Rough figures, taken from calculations and perturbed at random.

This section concerns a Ti–C defect pair (Ti_Hf–C_O) in ordered Hf0.5Zr0.5O2 (Pc, ordered alloy), whose complex binding energy (> 0 is attractive) for C_O^2- + Ti_Hf^0 ⇌ (C_O-Ti_Hf)^2- in approximate HSE is 0.6 eV.
For a H–Ti defect pair (H_i–Ti_Hf) in baddeleyite-type hafnia, the complex binding energy (> 0 is attractive) for Ti_Hf^1- + H_i^1+ ⇌ (Ti_Hf-H_i)^0 at the approximate r²SCAN level of theory is 0.4 eV.
Note on a Hf–Ge defect pair (Hf_Zr–Ge_Zr) in monoclinic zirconium dioxide (P2_1/c): complex binding energy (> 0 is attractive) for Ge_Zr^0 + Hf_Zr^0 ⇌ (Ge_Zr-Hf_Zr)^0 with approximate PBE0 is about -0.35 eV.
In the case of a vacancy–P defect pair (Va_Te–P_Te) in zinc telluride (remark: P_Te–v_Te can rearrange into a lower defect; v_Te can rearrange into a lower defect), the complex binding energy (> 0 is attractive) for P_Te^1- + Va_Te^2+ ⇌ (P_Te-Va_Te)^1+ from approximate r²SCAN is 0.64 eV.
Using approximate r²SCAN, we find that the complex binding energy (> 0 is attractive) for N_O^1- + N_O^1- ⇌ (N_O-N_O)^2- for a N–N defect pair (N_O–N_O) in m-zirconium dioxide is about 0.31 eV.
When a H–N defect pair (H_i–N_O) in monoclinic zirconium dioxide (remark: N_O–H_i(+5) may not be converged) is treated with approximate PBE0, the complex binding energy (> 0 is attractive) for N_O^4+ + H_i^1+ ⇌ (N_O-H_i)^5+ is -0.20 eV.
Approximate r²SCAN | a Ge–Ge defect pair (Ge_Si–Ge_Si) in silicon | complex binding energy (> 0 is attractive) for Ge_Si^0 + Ge_Si^0 ⇌ (Ge_Si-Ge_Si)^0 | about -0.31 eV
The approximate r²SCAN prediction for the complex binding energy (> 0 is attractive) for N_Te^1- + Va_Te^0 ⇌ (N_Te-Va_Te)^1- of N on Te's site next to a vacancy of Te in ZnTe (F-43m) (remark: the host may rearrange around N_Te–v_Te(-1); N_Te–v_Te can rearrange into a lower defect; v_Te can rearrange into a lower defect) is about 0.40 eV.
Modelling Sn on Si's site next to interstitial O in diamond cubic Si (Fd-3m) with approximate r²SCAN, one finds that the complex binding energy (> 0 is attractive) for Sn_Si^0 + O_i^0 ⇌ (Sn_Si-O_i)^0 is -0.19 eV.
In approximate PBE0, the complex binding energy (> 0 is attractive) for Ca_Al^1+ + Li_Al^1+ ⇌ (Ca_Al-Li_Al)^2+ associated with Ca on Al's site next to Li on Al's site in wurtzite AlN (P63mc) (remark: the host may rearrange around Ca_Al–Li_Al(+2)) is about 1.45 eV.
